## As2MgO10Si2 (space group P2_1/c)
ML-r2SCAN+rVV10, without spin-orbit coupling, over all directions results
electron effective mass: 0.58 m₀